Output of a DFT surrogate for possibly hypothetical materials (not calculations):

ML-r²SCAN run on Ti12Co2P4Rh3 (#189) finished: product of resistivity and mean free path = 21.1 ×10⁻¹⁶ Ω m²
ML-r2SCAN+rVV10 run on Sr3Cu2O (Cmcm) finished: product of resistivity and mean free path = 30.0 ×10⁻¹⁶ Ω m²
ML-r²SCAN run on intermetallic ThNiAl (#189) finished: product of resistivity and mean free path = 26.6 ×10⁻¹⁶ Ω m²
ML-r²SCAN run on intermetallic La5Mg2 (#12) finished: product of resistivity and mean free path = 23.5 ×10⁻¹⁶ Ω m²
ML-r²SCAN run on intermetallic La7TaGa7Ag7 (#38) finished: product of resistivity and mean free path = 32.8 ×10⁻¹⁶ Ω m²
ML-r²SCAN run on yttrium manganese copper phosphide (Y2Mn3Cu9P7) (#174) finished: product of resistivity and mean free path = 131 ×10⁻¹⁶ Ω m²
ML-r²SCAN run on WRh5 (P4/mmm) finished: product of resistivity and mean free path = 6.6 ×10⁻¹⁶ Ω m²
ML-r²SCAN run on yttrium platinum silicide (Y2Pt9Si6) (#191) finished: product of resistivity and mean free path = 17.0 ×10⁻¹⁶ Ω m²
ML-r²SCAN run on potassium copper arsenide (KCu4As2) (#166) finished: product of resistivity and mean free path = 21.8 ×10⁻¹⁶ Ω m²
ML-r²SCAN run on intermetallic YTi2 (#63) finished: product of resistivity and mean free path = 32.9 ×10⁻¹⁶ Ω m²
ML-r2SCAN+rVV10 run on Sn6GeS5 (#12) finished: product of resistivity and mean free path = 78 ×10⁻¹⁶ Ω m²
ML-r²SCAN run on U6CSe3S2 (#12) finished: product of resistivity and mean free path = 50.0 ×10⁻¹⁶ Ω m²
ML-r²SCAN run on Ca8Mn3Ni11Ir4Rh3 (#10) finished: product of resistivity and mean free path = 24.2 ×10⁻¹⁶ Ω m²
ML-r²SCAN run on intermetallic TiTaNbW (#216) finished: product of resistivity and mean free path = 6.46 ×10⁻¹⁶ Ω m²
ML-r²SCAN run on intermetallic CrAu7Bi (#166) finished: product of resistivity and mean free path = 19.8 ×10⁻¹⁶ Ω m²
ML-r²SCAN run on intermetallic Mn3Cr8Al (#156) finished: product of resistivity and mean free path = 27.4 ×10⁻¹⁶ Ω m²
ML-r²SCAN run on intermetallic Sr3Fe2Ir7 (#166) finished: product of resistivity and mean free path = 21.4 ×10⁻¹⁶ Ω m²
ML-r²SCAN run on calcium strontium ruthenium carbide (Ca2SrRuC) (#123) finished: product of resistivity and mean free path = 21.5 ×10⁻¹⁶ Ω m²
ML-r²SCAN run on intermetallic Sr2Zn5Sn3 (#72) finished: product of resistivity and mean free path = 25.2 ×10⁻¹⁶ Ω m²
ML-r²SCAN run on intermetallic MgSn5 (#71) finished: product of resistivity and mean free path = 9.6 ×10⁻¹⁶ Ω m²
ML-r²SCAN run on Ti4NbSiSb2 (#140) finished: product of resistivity and mean free path = 19.0 ×10⁻¹⁶ Ω m²
ML-r²SCAN run on intermetallic V5Ru2Rh (#139) finished: product of resistivity and mean free path = 8.7 ×10⁻¹⁶ Ω m²
ML-r²SCAN run on calcium ruthenium aluminum silicide (CaRuAl4Si2) (#123) finished: product of resistivity and mean free path = 21.9 ×10⁻¹⁶ Ω m²
ML-r²SCAN run on Ni2Si9Se6 (P3m1) finished: product of resistivity and mean free path = 102 ×10⁻¹⁶ Ω m²